Machine-learning estimates for real and hypothetical materials (not simulated directly)

monolayer HfS2 contacted by Ta(111) by ML-r²SCAN+rVV10 => W_ad (unrelaxed) 2.43 J/m²
triclinic ordered Mg0.2Zn0.8O (P-1, No. 2) by ML-DFT-HSE06 => ΔE_f -1.76 eV/atom
tetragonal PdAuIn4 (P4/mmm, No. 123) by ML-DFT-r2SCAN => estimated VBM–CBM gap 0.00 eV
amorphous silicon boron aluminum oxynitride (Si0.34B0.34Al0.32O1.454N0.144) by ML-r²SCAN+rVV10 (remark: a learned potential made the glass) => dens. 2.36 g/cm^3
a-SiO2/a-HfO2 interface with Th–V oxide interlayer (cation ratio 75:25) by ML-DFT-r2SCAN (remark: a learned potential made the glass; this method failed a lab check; the HfO2 is largely crystalline) => V_t shift -0.324 V
amorphous Si52Nb30Ta18 oxide by ML-r²SCAN+rVV10 (remark: a learned potential made the glass) => dens. 3.72 g/cm^3
monoclinic Cs4ZnOS2 (P21/c, No. 14) by ML-DFT-HSE06 => ΔE_f -1.17 eV/atom
CrP2/AlGaAs2(110) contact by ML-DFT-r2SCAN => interfacial energy 1.36 J/m²